# Learned estimates of DFT results (not calculations)

Crystal & Space group & Functional & B$_{0}$ [GPa] \\
\hline
ScAl$_{2}$SbTe$_{3}$ & P3m1 & ML-r²SCAN+rVV10 & 33.2 \\